Provenance: each value below was estimated by a machine-learned model emulating the named method, and none was calculated or measured. Some random noise has been added.

In estimated hybrid DFT (HSE06), the Eb (isolated defects minus complex) for neutral defects associated with a defect pair of Pd on the Al site and Re on the Al site (Pd_Al–Re_Al) in θ-aluminum oxide is about 1.1 eV.
Our estimated hybrid DFT (HSE06) estimate of the binding energy Eb (positive means attraction) for neutral defects for interstitial Na next to interstitial vanadium in zinc-blende AlAs (F-43m) is 1.00 eV.
Question: For a pair made of interstitial O and a Si-for-Sr substitution in tetragonal strontium titanate (I4/mcm), what is the E_bind (neutral defects, energy cost of separating the pair) in estimated hybrid DFT (HSE06)? Answer: 5.2 eV.
Within estimated hybrid DFT (HSE06), the complex binding energy (neutral defects, positive = bound) for Sb on N's site next to interstitial Au in wurtzite AlN (P63mc) comes to about 0.4 eV.
